A fitted model's guesses for possibly hypothetical materials (not simulated directly):

compound; space group; theory; interband ε_2 at 1.5 eV
Rh8Sn7ZnTi2; R-3c; ML-r2SCAN; 26.8
Ta2PtAs3; R-3m; ML-r2SCAN; 23.4
Mg3P2Pt7; R-3m; ML-r2SCAN; 28.4
Sn3IrNi2La3; P-62m; ML-r2SCAN; 24.3
Fe2Ga4Ca9N9; R-3m; ML-r2SCAN; 3.58
Y5Au2Al; Pbam; ML-r2SCAN; 22.9
Ga2Lu2Y5SiGe6; P-62m; ML-r2SCAN; 21.4
Rh2MoAg3O9; Pm; ML-r2SCAN; 4.63
La3Al4Cu3Au; P3m1; ML-r2SCAN; 22.6
CaFeSe4; P2/m; ML-r²SCAN+rVV10; 10.8
Zn4AuAg3; I4/mmm; ML-r2SCAN; 2.98
Sn5PtLa6; Immm; ML-r2SCAN; 21.9
Ru15Pd3Co3Mg2Hf19; Immm; ML-r2SCAN; 23.9
GaAlMg; P-6m2; ML-r2SCAN; 40.6
Sn23Sr6; Fm-3m; ML-r2SCAN; 35.6
CoFeSc2Si2; P4/nmm; ML-r2SCAN; 21.2